Approximate values from a learned model (not simulated directly).

We ran ML-r²SCAN+rVV10 with HSE06 band edges on V_Sn in Ag2 Hg1 Sn1 Te4 [I-4] (remark: further charges may be stable) and found that its (0/-1) defect level above the top of the valence band is 0.44 eV.
When N_O in La3 O3 Sb1 [C2/m] is calculated with ML-r²SCAN with HSE06 band edges (remark: further charges may be stable), the (0/-1) defect level above the top of the valence band is 0.00 eV.
When N on S's site in CsSmSiS4 [P212121] is calculated with ML-r²SCAN+rVV10 with HSE06 band edges (remark: further charges may be stable; 4f levels left out), the (0/-1) defect level above the top of the valence band is 1.20 eV.
We ran ML-DD-RSH-CAM on Zr_Cd in As1 Cd1 Ga1 S1 [Pca21] (remark: further charges may be stable) and found that its (0/-1) defect level above the top of the valence band is 2.26 eV.
When V_P in Al1 C2 P1 [Pmc21] is calculated with ML-r²SCAN with HSE06 band edges (remark: further charges may be stable), the (0/-1) defect level above the top of the valence band is 1.56 eV.
When V_Ni in zirconium nickel tin (ZrNiSn) [F-43m] is calculated with ML-r²SCAN with HSE06 band edges (remark: further charges may be stable), the (0/-1) defect level above the top of the valence band is 0.35 eV.
We ran ML-hybrid DFT (HSE06) on F_i in Al1 Ba8 F40 Rh7 [P-1] (remark: further charges may be stable) and found that its (0/-1) defect level above the top of the valence band is 1.21 eV.
We ran ML-r²SCAN with HSE06 band edges on Se on Sc's site in BaAgScSeS2 [Cmcm] (remark: further charges may be stable) and found that its (0/-1) defect level above the top of the valence band is 0.66 eV.